Machine-learning estimates, not calculations

At the estimated HSE level, Fe migration by the vacancy mechanism in Si [Fd-3m] (diamond-cubic, on Si's site, paired with a vacancy of Si, charge +3) shows a migration barrier of 1.75 eV.

According to ML-estimated r²SCAN, Au_{i} migration in rhombohedral FOY [R-3m] (q=+3) has a migration barrier of 1.98 eV.

At the ML-r²SCAN level, diffusion of O-site Te via O vacancies in bixbyite O3Y2 [Ia-3] (q=+2) shows a migration barrier of 2.45 eV.

According to surrogate r²SCAN, diffusion of O-site I via O vacancies in rhombohedral LiO3Ta [R3c] (q=+3) has a migration barrier of 2.63 eV.

At the surrogate HSE level, Sb_{i} migration in zinc-blende TeZn [F-43m] (q=-1) shows a migration barrier of 0.7 eV.

At the ML-predicted HSE level, Ru migration by the interstitial mechanism in Ge [Fd-3m] (diamond-cubic, charge 0) shows a migration barrier of 0.76 eV.

According to ML-predicted HSE, F_{i} migration in θ-Al2O3 [C2/m] (q=+1) has a migration barrier of 1.86 eV.

At the ML-HSE level, Mo_{i} migration in wurtzite GaN [P6_3mc] (q=+1) shows a migration barrier of 1.91 eV.

At the ML-r²SCAN level, Mn migration by the interstitial mechanism in TiO2 [P42/mnm] (rutile, charge 0) shows a migration barrier of 0.81 eV.

At the ML-estimated r²SCAN level, Be_{i} migration in diamond-cubic C [Fd-3m] (q=+2) shows a migration barrier of 1.34 eV.

According to estimated r²SCAN, C_{i} migration in zinc-blende AsGa [F-43m] (q=-2) has a migration barrier of 1.05 eV.

At the estimated r²SCAN level, diffusion of Te-site O via Te vacancies in zinc-blende CdTe [F-43m] (q=+4) shows a migration barrier of 1.17 eV.